Please note that all values here are machine-learned estimates of the indicated method's results, not actual calculations or measurements. Some random noise has been added.

Using ML-estimated HSE06, we find that the E_bind (energy cost of separating the pair) for neutral pair from neutral constituents for Zn on Be's site next to interstitial Ni in wurtzite BeO (P63mc) is 1.14 eV.
Q: What is the ML-estimated HSE06 pair binding energy (energy cost of separating the pair) for neutral pair from neutral constituents for the sulfur–gold complex (S(Se)–Au(i)) in zinc selenide? A: about 0.4 eV.
ML-estimated HSE06 binding energy (positive if they attract) (between neutral defects) for an iron-on-zinc substitution adjacent to the zirconium interstitial in ZnTe (F-43m): 2.3 eV.
The ML-estimated HSE06 data give the pairing energy (positive = bound) for neutral pair from neutral constituents for W substituting for Al neighboring Cr in an interstitial position (W_Al–Crᵢ) in alpha-aluminum oxide (R3̄c, #167) as about 3.11 eV.
Applied to the P_S–Mo_W complex in tungstenite (WS2) (P63/mmc), ML-estimated HSE06 gives the binding energy (positive if they attract) (between neutral defects) as 0.54 eV.
For the association energy (energy released on pairing, with all species neutral) for a pair of adjacent defects in WSe₂ monolayer comprising F at a site normally held by Se and substitutional Si on the Se site, the ML-estimated HSE06 value is 1.49 eV.
For F on P's site next to interstitial Pt in zinc-blende GaP (F-43m), we find the ML-estimated HSE06 binding energy of the complex (neutral pair from neutral constituents, > 0 is attractive) to be 1.88 eV.
Within the ML-estimated HSE06 approximation, the binding energy for neutral pair from neutral constituents (positive = bound) for interstitial Co next to interstitial Ni in zinc-blende GaAs (F-43m) takes the value 1.1 eV.
The ML-estimated HSE06 result for the neutral-state binding energy of an adsorbed Mo atom in the first coordination shell of one Cu atom in place of a host Mo atom in MoS₂ monolayer is 5.1 eV.
Within the ML-estimated HSE06 approximation, the pair binding energy (neutral pair from neutral constituents, isolated defects minus complex) for a complex of platinum in an interstitial position and a vanadium dopant on a lanthanum site in hexagonal La$_2$O$_3$ (P-3m1) takes the value 1.8 eV.
Entry for the Se_Te-Na_Cd associate in zinc-blende CdTe (F-43m): ML-estimated HSE06 pair binding energy (neutral pair from neutral constituents, energy cost of separating the pair) = about 0.57 eV.
We report the ML-estimated HSE06 pairing energy (positive means attraction) for neutral defects for a complex of Cl at the C position and an interstitial Ta atom in zinc-blende silicon carbide as 0.7 eV.
The ML-estimated HSE06 functional places the binding energy (positive if they attract) (between neutral defects) for the F(i)-S(i) associate in cubic zinc telluride (ZnTe) (F-43m) at 1.73 eV.
According to ML-estimated HSE06, the complex binding energy for neutral pair from neutral constituents (> 0 is attractive) for the complex formed by fluorine incorporated on the oxygen sublattice and a vanadium interstitial defect in rutile (O2Ti) equals about -0.32 eV.
